Machine-learning estimates, not calculations

Compound & Functional & Remark & Work of separation W$_{sep}$ [J m⁻²] \\
\hline
trigonal HfTe$_{2}$ (0001) grown on orthorhombic Ti$_{9}$Se$_{2}$ (100) & surrogate r2SCAN+rVV10 & - & 1.6 \\
cubic TaN (100) grown on cubic GaN (110) & surrogate r2SCAN+rVV10 & this method failed a lab check: work of separation & 2.5 \\